CsPdAlF6 in #62 by ML-r2SCAN and HSE06 → electronic permittivity 2.30
Li3Zr3ScO10 in P1 by ML-DFT-HSE06 → electronic permittivity 3.85
KHg2F7 in P2/m by ML-r2SCAN+U and HSE06 → electronic permittivity 3.25
barium tetrafluoroborate in #60 by ML-r2SCAN and HSE06 → electronic permittivity 1.92
orthorhombic holmium aluminate by ML-DFT-HSE06 → electronic permittivity 3.69
C5H8N4O2 in #1 by ML-DFT-HSE06 → electronic permittivity 2.62
Ti2Ni2O7 in #12 by ML-DFT-HSE06 → electronic permittivity 5.89
calcium metaphosphate in #1 by ML-DFT-HSE06 → electronic permittivity 2.40
Ca3MgCoO6 in C2/c by ML-DFT-HSE06 → electronic permittivity 4.24
Ba2CrNbO6 in #225 by ML-DFT-HSE06 → electronic permittivity 4.92
bismuth scandate in #73 by ML-DFT-r2SCAN → electronic permittivity by r2SCAN 5.18
Sr3FeBiO6 in #167 by ML-DFT-HSE06 → electronic permittivity 4.52
BaSr2CaBi2Au2 in #216 by ML-DFT-HSE06 → electronic permittivity 17.7
Sc2GeS5 in #59 by ML-r2SCAN and r2SCAN+rVV10 → electronic permittivity 6.11
NiMn2F6 in #146 by ML-DFT-HSE06 → electronic permittivity 2.29
Ti2AsO2(PO4)2 in #4 by ML-DFT-HSE06 → electronic permittivity 3.35
CBTSe in #40 by ML-HSE06+D3 → electronic permittivity 7.20
MnFeF5·2H2O in Imma by ML-r2SCAN+U and HSE06 → electronic permittivity 2.34
Sr2CoInO5 in Cmc21 by ML-r2SCAN+U and HSE06 → electronic permittivity 4.09
Sr2CdUO6 in #14 by ML-DFT-r2SCAN → electronic permittivity 4.19
LiSrNiF6 in #163 by ML-r2SCAN+U+rVV10 and HSE06 → electronic permittivity 2.29
Gd2SnSe5 in #55 by ML-DFT-HSE06 → electronic permittivity 10.2
Zn2AuErS4 in #121 by ML-DFT-r2SCAN → electronic permittivity by r2SCAN 6.51
Mg2Sc2O5 in P63/mmc by ML-PBE0 → electronic permittivity 3.28
gadolinium scandate in #185 by ML-HSE06, on the structure from r2SCAN → electronic permittivity in HSE06 3.84
CaAgRhF6 in #102 by ML-DFT-HSE06 → electronic permittivity 2.51
Mg2TaN3 in #6 by ML-DFT-r2SCAN → electronic permittivity by r2SCAN 6.13
AgHg2BS4 in #31 by ML-r2SCANh → electronic permittivity 7.12
BiAgS2 in #109 by ML-DFT-HSE06 → electronic permittivity 12.9
YTiOF5 in I4mm by ML-DFT-r2SCAN → electronic permittivity by r2SCAN 2.42
Sc2O2Se in #44 by ML-DFT-r2SCAN → electronic permittivity by r2SCAN 6.33
MnH2C6O4S in C2/c by ML-DFT-r2SCAN → electronic permittivity 3.15